Estimates, from a fitted model

# ML-estimated band gap energy [eV]; ML-estimated thermal conductivity [W/(m K)]
InTa<sub>2</sub>Na<sub>3</sub>S<sub>11</sub> is 2.2, 1.04
V3Fe2BS12 (P63/m) is 1.1, 3.77
BiTeBr<sub>0.94</sub>I<sub>0.06</sub> is 0.57, 0.65
CdCu<sub>2</sub>GeSe<sub>3.9</sub>S<sub>0.1</sub> is 1.3, 1.87
Cu<sub>0.735</sub>Ga<sub>0.71</sub>Ge<sub>0.2565</sub>Sn<sub>0.0285</sub>S<sub>2</sub> (No. 122) is 2.1, 2.16
Cu<sub>2.1</sub>Zn<sub>0.98</sub>Cd<sub>0.05</sub>Ge<sub>0.42</sub>Si<sub>0.54</sub>Se<sub>4</sub> is 1.7, 1.67
Dy<sub>1.89</sub>Nd<sub>0.11</sub>O<sub>3</sub> is 5.1, 5.2
Bi<sub>0.11</sub>Sb<sub>1.89</sub>Se<sub>2.73</sub>S<sub>0.27</sub> is 1.1, 0.68
Zn0.68Hg0.32Se is 1.3, 1.34
Sc<sub>0.15</sub>Y<sub>0.85</sub>N is 1.6, 6.6
LuSbO4 is 4.2, 5.2
W<sub>5</sub>Y<sub>2</sub>BaO<sub>14</sub> is 0.9, 3.38
Y3Ta0.95Sb0.05O7 is 4.5, 1.44
Sr<sub>3</sub>PN is 1.3, 2.09
ErAsO<sub>4</sub> is 5.8, 9.2
PdZnK<sub>4</sub>Cl<sub>8</sub> is 2.2, 0.78